Values estimated by a neural network for possibly hypothetical materials.

formula & space group & case & theory & remark & result \\
\hline
La$_2$MgCdNi$_2$Te$_6$ (101) surface & Cc & from the bulk band edges & ML-r2SCAN+rVV10 & - & ionization potential (IP) 4.59 eV \\
Li$_3$La$_5$Ta$_2$N$_8$ & P4/nmm & - & ML-DFT-r2SCAN & - & predicted VBM–CBM gap 0.00 eV \\
MgAlRhO$_4$ (211) surface & Imma & from the bulk band edges & ML-DFT-r2SCAN & - & ionization potential (IP) 5.24 eV \\
C2/m Zn2V2O7(021) on P21/m Zn3Mo2O9(001) & - & - & ML-r2SCAN+rVV10 & this method failed a lab check & work per unit area to separate the interface into two free surfaces 0.93 J m-2 \\
DySnSbO$_6$ & P312 & - & ML-DFT-r2SCAN & - & modulus of rigidity (G) 76 GPa \\
Lu$_2$Mo$_4$O$_{15}$ (100) surface & P2$_1$/c & from the bulk band edges & ML-DFT-r2SCAN & - & ionization potential (IP) 8.84 eV \\
Ta3SnC2S2 & R-3m & - & ML-DFT-r2SCAN & - & K$_0$ 108 GPa \\
In$_{14}$SnBi & P4/mmm & - & ML-DFT-r2SCAN & - & K$_0$ 39.8 GPa \\
glassy Si$_{0.75}$B$_{0.18}$La$_{0.07}$O$_x$N$_y$ (N/(N+O) = 0.24) & - & - & ML-DFT-r2SCAN & a learned potential made the glass & total dielectric constant (electronic + ionic) 5.91 \\
Mg3(AlO3)F3 & P63/m & - & ML-DFT-r2SCAN & - & electronic contribution to the dielectric constant 2.36 \\
Rb$_2$CeUN$_4$ (11$\bar{1}$) surface & P2/m & - & ML-DFT-r2SCAN & - & ionization potential (IP) 2.51 eV \\
Al2CS & I-42d & Si on Al's site & an ML model of the study of a defect (r2SCAN, against HSE06's band edges) & further charges may be stable & ΔE$_f$ of the defect at midgap under optimal growth conditions for its formation 0.29 eV \\
bilayer VPdTe5 & - & - & ML-r2SCAN+rVV10 & this method failed a lab check & energy per unit area required to separate the layers 0.394 J m-2 \\
ThBi$_6$Te$_4$P$_3$O$_6$ & Imm2 & carbon substitutional on oxygen ($\mathrm{C_{O}}$) & ML-r2SCAN+rVV10 with HSE06 band edges & further charges may be stable & trap level E$_t$ − E$_v$ (0/−) 0.08 eV \\
Tm2Cr2C3 & C2/m & (10-1) surface & ML-DFT-r2SCAN & - & workfunction 3.56 eV \\
Co4ZnGa3 & Cmmm & - & ML-DFT-r2SCAN & - & K$_0$ 163 GPa \\